Surrogate-model predictions

crystal	method	remark	work of separation [J/m²]
NbAs(001) on Ir(111)	ML-r2SCAN+rVV10	-	5.88
CaF2(111) on ZnSe(111)A	ML-r2SCAN+rVV10	-	0.73
Fm-3m ThGe(100) on P4/mmm MnGa(001)	ML-r2SCAN+rVV10	-	2.59
NbAu2(10-10) on AlTaO4(010)	ML-r2SCAN+rVV10	this method failed a lab check: work of separation	2.53
MgGa2O4(001) (spinel structure)–Ce(111) interface	ML-r2SCAN+rVV10	this method failed a lab check: a work of adhesion's change between two substrates	1.56
P21/c Pt5Se4(001) on P4/nmm BaHI(001)	ML-r2SCAN+rVV10	this method failed a lab check: work of separation	0.35
Fm-3m GeTe(100) on C2221 BaNb2O6(010)	ML-r2SCAN+rVV10	-	0.48
BaAg5(0001) on Ti2AlN(0001)	ML-r2SCAN+rVV10	-	3.17
Si(100) on CdCN2(11-20)	ML-r2SCAN+rVV10	-	1.63
SiC(110) (F-43m) on cubic GaN(110)	ML-r2SCAN+rVV10	-	5.53
Cmcm Pd3S(001) on Pm-3m Cu3Au(100)	ML-r2SCAN+rVV10	-	2.85
CuAu(001) on IrSi(011)	ML-r2SCAN+rVV10	-	3.32
SrVO3(110) (cubic perovskite structure)–Au(111) interface	ML-r2SCAN+rVV10	this method has passed no lab check, and failed one on pairs that react	0.79
ZrTe2(0001) on Bi(0001)	ML-r2SCAN+rVV10	-	0.37
YbHg(110) on CuInTe2(110)	ML-r2SCAN+rVV10	this method failed a lab check: work of separation	1.47
tetragonal MoO2(001) on Ca2V2O7(100)	ML-r2SCAN+rVV10	this method failed a lab check: work of separation	1.59